Predictions of a model fitted to DFT for materials that may not exist

| crystal | space group | method | −ε1/ε2 at 633 nm |
|---|---|---|---|
| Pt2MgIn2 | Immm | ML-r²SCAN | 0.6 |
| Sn2CuCo3In12Ba4 | Im-3m | ML-r²SCAN | 0.2 |
| Ir4NiNb3 | I4/mmm | ML-r²SCAN | 0.0 |
| Rh2Mg5La | Immm | ML-r²SCAN | 0.8 |
| ZnRhLa3 | C2/m | ML-r²SCAN | 0.3 |
| Al9TaHf2 | P4/mmm | ML-r²SCAN | 0.3 |
| Au8AgAlU2MgSr | F-43m | ML-r²SCAN | 0.4 |
| GaFe2Ge | Fm-3m | ML-r²SCAN | 0.0 |
| LaBa2 | R-3m | ML-r²SCAN | 0.5 |
| PdCaNb4 | P4/mcc | ML-r²SCAN | 0.2 |
| Pd4V3Sc | Pm-3m | ML-r²SCAN | 0.2 |
| RhK2F2 | Imm2 | ML-r²SCAN+rVV10 | 0.3 |